compound, functional, remark, result
In0.0625Al0.1875Ga0.75As0.1875Sb0.8125/AlAsSb (Sb fraction 0.5) heterojunction (substrate: InAs(001)), ML-HSE06 with spin–orbit coupling, this method failed a lab check, conduction band offset (AlAs0.5Sb0.5 relative to In0.0625Al0.1875Ga0.75As0.1875Sb0.8125) 0.18 eV
In0.9375Al0.0625As0.75P0.25/In0.25Al0.375Ga0.375As heterojunction (substrate: InAs0.75P0.25(001)), ML-HSE06 with spin–orbit coupling, this method failed a lab check, conduction band offset (In0.25Al0.375Ga0.375As relative to In0.9375Al0.0625As0.75P0.25) 0.34 eV
Al0.75Ga0.25As0.6875Sb0.3125/In0.4375Al0.5625As0.25P0.75 heterojunction (substrate: InP(001)), ML-HSE06 with spin–orbit coupling, this method failed a lab check, conduction band offset (In0.4375Al0.5625As0.25P0.75 relative to Al0.75Ga0.25As0.6875Sb0.3125) -0.24 eV
In0.0625Al0.9375As0.25Sb0.75/In0.25Al0.75As on ZnS0.125Te0.875(110), ML-HSE06 with spin–orbit coupling, this method failed a lab check, conduction band offset (In0.25Al0.75As relative to In0.0625Al0.9375As0.25Sb0.75) -0.32 eV